Estimated by a model fitted to DFT

Fm-3m ThN(100) on P63mc ZnS(10-10) by ML-estimated r2SCAN+rVV10 (remark: this method failed a lab check: work of separation) -> work of separation per unit area 1.31 J m⁻²
orthorhombic LaGaO$_3$(100) deposited on cubic SiGe(110) by ML-estimated r2SCAN+rVV10 -> work of separation per unit area 2.02 J m⁻²
orthorhombic ZrPtGe(100) deposited on cubic PtIn$_2$(111) by ML-estimated r2SCAN+rVV10 -> work of separation per unit area 2.56 J m⁻²
I-42m Cu2WS4(001) on Fm-3m K2O(111) by ML-estimated r2SCAN+rVV10 -> work of separation per unit area 0.33 J m⁻²
tetragonal CdSnAs$_2$(110) deposited on cubic Cs$_2$TeCl$_6$(110) by ML-estimated r2SCAN+rVV10 -> work of separation per unit area 0.35 J m⁻²
cubic RuAl(110) deposited on cubic HfB$_{12}$(110) by ML-estimated r2SCAN+rVV10 -> work of separation per unit area 5.28 J m⁻²
tetragonal NbGa$_3$(112) deposited on cubic CoGa(110) by ML-estimated r2SCAN+rVV10 -> work of separation per unit area 2.63 J m⁻²
TiSi$_2$(001) (Cmcm) deposited on cubic SrF$_2$(110) by ML-estimated r2SCAN+rVV10 (remark: this method failed a lab check: work of separation) -> work of separation per unit area 0.58 J m⁻²